Surrogate-model predictions for possibly hypothetical materials (not simulated directly)

ML-r2SCAN+rVV10 with HSE06 band edges gives Cu3Au(111) on Y2O3(110) (bixbyite structure) a φBn of 2.62 eV. ML-HSE06 hybrid DFT gives the Cs self-interstitial in CrCsTe2 (P-1) (remark: further charges may be stable) a (+/0) donor level above the valence band of 0.95 eV. ML-r2SCAN meta-GGA predicts that amorphous La54Se27Mg19 oxide (remark: a learned potential made the glass) has a predicted Eg (with band tails) of 3.54 eV. ML-r2SCAN+rVV10 predicts that germanium-tellurium-selenium glass (76 at.% Ge, 11 at.% Te and 13 at.% Se) (remark: a learned potential made the glass) has a material density of 5.20 g/cm³. ML-r2SCAN meta-GGA gives PtCaPdTi (F-43m) an ωp of 4.59 eV. ML-r2SCAN meta-GGA predicts that the Rh host with Tl solute at T = 600 K has a free energy of grain boundary segregation of -0.81 eV. ML-r2SCAN meta-GGA predicts that the Au2Bi–Ge(111) interface has an interface energy of 0.31 J m⁻². ML-r2SCAN on a learned potential's paths predicts that Li migration by the vacancy mechanism in Li3AgSe2 (Ibam) (charge: 2, path: the easiest) has a migration energy of 0.41 eV. ML-r2SCAN meta-GGA gives P in Pd at 750 K a free energy of grain boundary segregation of -1.26 eV. ML-r2SCAN meta-GGA gives BiSn3Rh4Sr2 (P-4m2) an ωp of 3.56 eV. ML-r2SCAN meta-GGA predicts that vanadyl phosphate (VO(PO4)) (P2_1/c) has an electronic dielectric permittivity εel (r2SCAN meta-GGA) of 4.07. ML-r2SCAN meta-GGA gives RhIrAg2Zn12Ba4 (P4/mmm) an ωp of 2.82 eV. ML-r2SCAN meta-GGA predicts that TlFeO2 (Pmmn) has an electronic dielectric permittivity εel (r2SCAN meta-GGA) of 7.25. ML-r2SCAN meta-GGA predicts that Ca4Li2Si4O13 (P-1) has a formation energy from the elements of -3.16 eV atom⁻¹. ML-r2SCAN+U gives RuNiLaBaO6 (I-4) a modulus of rigidity of 68 GPa. ML-r2SCAN meta-GGA gives Si17.5Ti7.9Al6.1Ca4.3O64.2 glass (remark: a learned potential made the glass) a static dielectric constant of 7.8. ML-GW (G₀W₀@r2SCAN) gives Hf3ZrCa4O12 (C2/m) a predicted energy band gap of 6.39 eV. ML-r2SCAN with HSE06 band edges gives C on O's site in BaZnTe2O7 (Ama2) (in the growth that favours it most) (remark: further charges may be stable) a defect formation energy E^f for a mid-gap Fermi level of 5.36 eV. ML-r2SCAN+rVV10 gives amorphous Al60Si26B14 oxynitride with 31% N (remark: a learned potential made the glass) a modulus of elasticity of 152 GPa. ML-r2SCAN, quasi-harmonic to first order gives Hf3LiB8 (P4mm) a r²SCAN orientation-averaged coefficient of linear thermal expansion at 300 K of 6.4 ×10⁻⁶ K⁻¹. ML-r2SCAN meta-GGA predicts that Sn2SrAu4Al3 (P-4m2) has a compression modulus of 85 GPa. ML-HSE06 with spin–orbit coupling predicts that the Si0.125Ge0.84375Sn0.03125/AlAs heterojunction on a (110) ZnSe substrate (remark: this method failed a lab check) has a conduction band lineup (AlAs measured from Si0.125Ge0.84375Sn0.03125) of 0.00 eV. ML-HSE06 hybrid DFT gives CuC4SBrH7Cl (010) (C2/m) (from the bulk band edges) an E_vac − E_VBM of 5.69 eV. ML-r2SCAN+rVV10 predicts that 1L WSSe (S side down) on a NbSe2 electrode has an unrelaxed work of separation W_sep of 0.30 J m⁻². ML-r2SCAN+rVV10 with HSE06 band edges predicts that Pt(001) on MgGa2O4(001) (spinel structure) has a φBn of 2.18 eV. ML-r2SCAN meta-GGA gives V4GaC2 (Cmcm) a bulk resistivity at room temperature of 48 micro-ohm cm. ML-r2SCAN+rVV10 with HSE06 band edges predicts that monolayer WSSe (S side down) on NbN(100) (remark: this method failed a lab check) has a φBn of 0.31 eV. ML-r2SCAN on a learned potential's paths predicts that Sr migration by the interstitial mechanism in Sr2Ni7MgP3 (I-4m2) (path: the easiest) has a migration energy of 0.71 eV. ML-HSE06 hybrid DFT gives Sn3Sr3O10Se2 (R3) a predicted energy band gap of 2.88 eV. ML-r2SCAN meta-GGA predicts that the ScAl3–Si(111) interface, with Be segregation has an interface energy of 0.89 J m⁻². ML-r2SCAN+U predicts that TiMnMg30O32 (P4/mmm) (remark: without LO-TO splitting) has a top zone-centre optical mode of 649 cm⁻¹. ML-r2SCAN+rVV10 with HSE06 band edges gives a film of cubic ScPd3(110) on trigonal SrMg2Bi2(10-11) (remark: this method failed a lab check) a φBn of 0.69 eV.